Estimated by a model fitted to DFT

estimated r2SCAN+rVV10 predicts that InAs(111)A (F-43m)/Cr2O3(0001) (R-3c) has a W_sep of 1 J m-2.